Calculated results with some random noise added

approximate HSE06 gives a nearest-neighbor pair of Ti at an Al site and substitutional C on the O sublattice in alpha-Al2O3 in R-3c (remark: C_O–Ti_Al(+7) may not be converged; the host may rearrange around C_O–Ti_Al(+7); C_O(+6) may not be converged) an energy lowering upon pairing, C_O(+6) + Ti_Al(+1) → C_O–Ti_Al(+7) of -2.48 eV.
approximate HSE06 gives substitutional In on the Hf sublattice paired with Sc on the Hf site in monoclinic HfO2 (remark: the host may rearrange around In_Hf–Sc_Hf(+1); the host may rearrange around In_Hf(+1)) an energy lowering upon pairing, In_Hf(+1) + Sc_Hf(0) → In_Hf–Sc_Hf(+1) of 0.14 eV.
approximate HSE06 gives the first-neighbour pair formed by the Si vacancy and a single B atom replacing Si in 4H-SiC in P63mc (remark: B_Si–v_Si(0) can rearrange into a lower defect; B_Si–v_Si can rearrange into a lower defect; v_Si can rearrange into a lower defect) a fixed-charge binding energy for B_Si(0) + v_Si(0) → B_Si–v_Si(0) of 0.95 eV.
approximate HSE06 predicts that N substituting for As and the H_i defect side by side in zinc-blende GaAs has a complex binding energy for total charge 0 of 1.18 eV.
approximate HSE06 gives Ti on Mg's site next to a vacancy of Mg in MgO in Fm-3m a fixed-charge binding energy (q = -1) of 1.31 eV.
approximate HSE06 gives a single As atom replacing Si in the first coordination shell of Ga occupying one Si site in zinc-blende SiGe in F-43m (an ordered alloy) (remark: As_Si–Ga_Si(0) can rearrange into a lower defect) an energy gain upon As_Si(+1) + Ga_Si(-1) → As_Si–Ga_Si(0) of 0.28 eV.
approximate HSE06 gives one Mg atom in place of a host Zr atom in the first coordination shell of the Ge_Zr substitutional defect in monoclinic ZrO2 (remark: the host may rearrange around Ge_Zr–Mg_Zr(0)) an energy gain upon Ge_Zr(0) + Mg_Zr(0) → Ge_Zr–Mg_Zr(0) of 0.7 eV.
approximate HSE06 predicts that an interstitial Li atom in the first coordination shell of Ga on the Si sublattice in α-quartz SiO2 (remark: Ga_Si–Li_i can rearrange into a lower defect) has a neutral-state association energy of 7.21 eV.
approximate HSE06 gives the P_Si-V_O pair in zircon, ZrSiO4 an energy lowering upon pairing, P_Si(-1) + v_O(-2) → P_Si–v_O(-3) of 2.36 eV.